Surrogate-model predictions

Pm-3m VIr3(111) on R3m InSe(0001); ML-r²SCAN+rVV10 (remark: this method failed a lab check: work of separation); work of separation W_sep: 1.06 J/m2
hexagonal Ru (10-11) covered by monoclinic CoGe (110); ML-r²SCAN+rVV10; work of separation W_sep: 4.46 J/m2
orthorhombic Sr2Si (001) covered by cubic NbO (100); ML-r²SCAN+rVV10 (remark: this method failed a lab check: work of separation); work of separation W_sep: 1.92 J/m2
cubic BAs (110) covered by orthorhombic NiFe2O4 (100) [spinel (110)]; ML-r²SCAN+rVV10; work of separation W_sep: 1.72 J/m2
tetragonal LaOF (001) covered by rhombohedral MgAl2Se4 (0001); ML-r²SCAN+rVV10; work of separation W_sep: 0.28 J/m2
P63/mcm Mn5Ge3(10-10) on C2/c Cu6Sn5(100); ML-r²SCAN+rVV10; work of separation W_sep: 1.94 J/m2
tetragonal MoO2 (101) covered by C15 NdPt2 (111); ML-r²SCAN+rVV10; work of separation W_sep: 3.36 J/m2
tetragonal K2PtCl4 (001) covered by tetragonal Zr9S2 (001); ML-r²SCAN+rVV10 (remark: this method failed a lab check: work of separation); work of separation W_sep: 1.57 J/m2
tetragonal Hf2Si (211) covered by bcc Na (110); ML-r²SCAN+rVV10; work of separation W_sep: 1.17 J/m2
I4/mmm MoSi2(001) on P-3m1 CaI2(0001); ML-r²SCAN+rVV10 (remark: this method failed a lab check: work of separation); work of separation W_sep: 0.34 J/m2
Pm-3m ScAl3(110) on I41/amd CaCrO4(101); ML-r²SCAN+rVV10 (remark: this method failed a lab check: work of separation); work of separation W_sep: 2.14 J/m2
rhombohedral NiS (11-20) covered by hexagonal Mo2GaC (10-12); ML-r²SCAN+rVV10; work of separation W_sep: 2.08 J/m2
anti-ThCr2Si2-type Gd2BiO2 (001) covered by fluorite-type NiSi2 (110); ML-r²SCAN+rVV10; work of separation W_sep: 2.31 J/m2
cubic Li2Se (111) covered by tetragonal HfO2 (100); ML-r²SCAN+rVV10; work of separation W_sep: 1.36 J/m2
Ni (001) on top of HfSi2 (111) (C49 structure); ML-r²SCAN+rVV10 (remark: this method has passed no lab check, and failed one on pairs that react); work of separation W_sep: 4.72 J/m2
tetragonal WO3 (001) covered by M'-GdTaO4 (001); ML-r²SCAN+rVV10; work of separation W_sep: 0.84 J/m2
bcc Cs (111) covered by hexagonal WB2 (10-12); ML-r²SCAN+rVV10; work of separation W_sep: 1.03 J/m2
cubic PbS (110) covered by eulytite-type Bi4Ge3O12 (110); ML-r²SCAN+rVV10; work of separation W_sep: 0.81 J/m2
tetragonal Hf5Te4 (100) covered by tetragonal Y2BiO2 (101); ML-r²SCAN+rVV10; work of separation W_sep: 1.17 J/m2
TiN (001) on top of TiC (110) (rock salt structure); ML-r²SCAN+rVV10 (remark: this method has passed no lab check, and failed one on pairs that react); work of separation W_sep: 3.14 J/m2
cubic TiC (100) covered by hexagonal Zr (10-11); ML-r²SCAN+rVV10; work of separation W_sep: 3.74 J/m2
α-SnWO4 (010) covered by hexagonal WS2 (0001); ML-r²SCAN+rVV10; work of separation W_sep: 0.19 J/m2
Pm-3m ErMg(100) on Fd-3m TiW(111) [bcc (111)]; ML-r²SCAN+rVV10; work of separation W_sep: 3.52 J/m2
Fm-3m Ca(100) on Cmce Ba5Sb4(100); ML-r²SCAN+rVV10 (remark: this method failed a lab check: work of separation); work of separation W_sep: 1.15 J/m2